ML-DFT (r2SCAN) gives Hf2TaC3 [Pnma] an unscreened Drude plasma energy of 5.32 eV.
ML-DFT (r2SCAN) predicts that Cs2SrTiSbO7 [C2/m] has a visible light transmittance of a 10 nm film of 97 %.